According to ML-DFT (r2SCAN), CsF$_{2}$ in No. 140 has a hole mass of 8 m_e. At the ML-r2SCAN+U level, Ni$_{7}$ZnMg$_{24}$O$_{32}$ in No. 221 shows a hole mass of 2.4 m_e. At the ML-r2SCAN+rVV10 level, Se$_{14}$H$_{14}$ClNO$_{5}$ in No. 8 shows a hole mass of 4 m_e. At the ML-r2SCAN+rVV10 level, C15H12CuIN2O in P-1 shows a hole mass of 9 m_e. At the ML-r2SCAN+rVV10 level, BaAgTlCl$_{6}$ in No. 149 shows a hole mass of 9 m_e. According to ML-r2SCAN+U, NiPbSr$_{3}$O$_{6}$ in No. 167 has a hole mass of 5 m_e. At the ML-r2SCAN+rVV10 level, Ge$_{11}$H$_{24}$As$_{2}$O$_{4}$ in No. 1 shows a hole mass of 3 m_e. According to ML-r2SCAN+rVV10, InScBa$_{2}$Te$_{5}$ in No. 36 has a hole mass of 0.7 m_e. According to ML-r2SCAN+rVV10, U$_{2}$AcRb$_{3}$Te$_{6}$ in No. 12 has a hole mass of 6 m_e. According to ML-r2SCAN+U, Fe$_{5}$Ta$_{10}$Ca$_{6}$Sr$_{4}$S$_{40}$ in No. 49 has a hole mass of 10 m_e. According to ML-r2SCAN+rVV10, Zn$_{3}$TiCO$_{7}$ in No. 5 has a hole mass of 2.6 m_e. At the ML-r2SCAN+rVV10 level, HgGaAlSe4 in I-4 shows a hole mass of 1.0 m_e. According to ML-r2SCAN+rVV10, USrO$_{4}$ in No. 65 has a hole mass of 2.3 m_e. At the ML-DFT (r2SCAN) level, Ac$_{2}$ONF in No. 156 shows a hole mass of 2.9 m_e. At the ML-r2SCAN+U, averaged at 300 K level, PdMnLi$_{4}$O$_{6}$ in No. 5 shows a mean hole mass of 4 mₑ. At the ML-r2SCAN+U level, Al$_{4}$MnNiO$_{9}$ in No. 9 shows a hole mass of 7 m_e. At the ML-DFT (r2SCAN) level, MgYAgS3 in Cmcm shows a hole mass of 1.0 m_e. According to ML-DFT (r2SCAN), FrTa$_{3}$O$_{12}$Se$_{2}$ in No. 164 has a hole mass of 4 m_e. According to ML-DFT (r2SCAN), ScBO$_{3}$ in No. 167 has a hole mass of 2.2 m_e. According to ML-DFT (r2SCAN), InIrSbO6 in P42nm has a hole mass of 3.1 m_e. According to ML-r2SCAN+rVV10, Rb3La2ScS6 in C2/m has a hole mass of 1.3 m_e. According to ML-r2SCAN+U+rVV10, AuTiF6 in P-1 has a hole mass of 17 m_e. According to ML-r2SCAN+rVV10, C$_{16}$H$_{13}$Cl$_{4}$N in No. 2 has a hole mass of 9 m_e. According to ML-r2SCAN+rVV10, Ga$_{4}$ZnSe$_{5}$ in No. 164 has a hole mass of 0.5 m_e.